These calculated values have been blurred a little, so none is exact

[approximate HSE06 hybrid DFT] 2H-aluminum nitride, H-O pair (H_{i}–O_{N}): pair binding energy (isolated defects minus complex) for Fermi energy at the conduction band edge = 0.22 eV
[approximate HSE06 hybrid DFT] Al2O3 (R-3c), La migration by the vacancy mechanism, corundum, on Al's site, paired with a vacancy of Al, charge -3 (remark: The lowest form has the vacancy as far from the guest as the definition allows, so they may repel, and be kept together only by the definition): E_mig for 3D diffusion = 2.76 eV
[approximate HSE06 hybrid DFT] low quartz (silica), N-B pair (N_{O}–B_{Si}) (remark: B_Si–N_O(+2) has rearranged away from the named sites; the host may rearrange around B_Si–N_O(+2)): pair binding energy (isolated defects minus complex) for B_{Si}• + N_{O}• → (B_{Si}–N_{O})•• = 2.58 eV
[approximate r2SCAN meta-GGA] TiO2 (I41/amd), K migration by the interstitial mechanism, anatase, charge +1: E_mig for 3D diffusion = 0.56 eV
[approximate HSE06 hybrid DFT] A-type lanthanum oxide, vacancy-N pair (Va_{La}–N_{O}): (2+/+) level relative to the valence band maximum = 2.35 eV
[approximate HSE06 hybrid DFT] zinc-blende SiGe (F-43m), vacancy of Ge next to interstitial F, an ordered alloy (remark: v_Ge–F_i can rearrange into a lower defect; v_Ge(-1) can rearrange into a lower defect; F_i can rearrange into a lower defect): pair binding energy (isolated defects minus complex) for Va_{Ge}′ + F_{i}′ → (Va_{Ge}–F_{i})′′ = 2.11 eV
[approximate HSE06 hybrid DFT] wurtzite gallium nitride (P63mc, No. 186), vacancy-S pair (Va_{Ga}–S_{N}) (remark: S_N–v_Ga can rearrange into a lower defect): pair binding energy (isolated defects minus complex) for S_{N}• + Va_{Ga}× → (S_{N}–Va_{Ga})• = 1.85 eV
[approximate HSE06 hybrid DFT] monoclinic hafnium oxide (P21/c, No. 14), N-La pair (N_{O}–La_{Hf}) (remark: La_Hf–N_O(0) has rearranged away from the named sites; the host may rearrange around La_Hf–N_O(0)): pair binding energy (isolated defects minus complex) for La_{Hf}′ + N_{O}• → (La_{Hf}–N_{O})× = 0.83 eV